Throughout this document, values are a machine-learned model's estimates of what the named functional would produce, not calculations or measurements. Some random noise has been added.

Within the estimated r2SCAN approximation, the dopant segregation energy for an interface between EuSi2 and Si(110) containing H at an interstitial site (remark: an idealized interface) takes the value -1.91 eV.
For one Ru atom in an interstitial position at the interface of Li (bcc) on Si(111) (remark: an idealized interface), the interfacial segregation energy (energy at the preferred interface site, taking the semiconductor interior as zero) expected from estimated r2SCAN is about -0.8 eV.
We report the estimated HSE06 binding energy (separated minus paired, all defects neutral) for a vacant Sr site paired with substitutional Mo on the Sr site at nearest-neighbour distance in SrTiO3 as about 3.25 eV.
Modelling silicon with an extra Ag atom between lattice sites sitting right next to one Ta atom in place of a host Si atom with estimated HSE06, one finds that the binding energy (drop in energy from two distant neutral defects to one neutral pair) is 1.05 eV.
For a pair of adjacent defects in BAs comprising one Ru atom in an interstitial position and the F-on-As substitution (remark: all defects neutral), the pairwise binding energy expected from estimated HSE06 is about 3.2 eV.
The interface segregation energy (lowest-energy interface site minus semiconductor bulk site) obtained with estimated r2SCAN for W on Si(111) with a single Sb atom replacing Si at the interface (remark: an idealized interface) is about -0.59 eV.
The entry for AlN (P63mc) with Cl at a site normally held by N sitting right next to Pt substituting for Al (remark: all defects neutral) records the estimated HSE06 pairwise binding energy as 2.7 eV.
